AlGeF6 (space group P-1) / ML-r²SCAN+U and HSE06 / static dielectric constant κ 6.7
potassium calcium hydride K2CaH4 (space group I4/mmm) / ML-r²SCAN / static dielectric constant κ 8.1
S3 Si1 (space group Cm) / ML-r²SCAN and r²SCAN+rVV10 / static dielectric constant κ 5.25
K1 Pr1 Se4 Si1 (space group R3m) / ML-HSEsol / static dielectric constant κ 10.1
SrNb2Ga2CoO9 (space group P-1) / ML-r²SCAN+U and HSE06 / static dielectric constant κ 23.2
barium indium gallium oxide Ba2InGaO5 (space group Cmc21) / ML-r²SCAN / static dielectric constant κ 14.9
Mg2OSe (space group I-42d) / ML-r²SCAN and r²SCAN+rVV10 / static dielectric constant κ 7.4
C18H10FeN4 (space group P-1) / ML-r²SCAN / static dielectric constant κ 4.46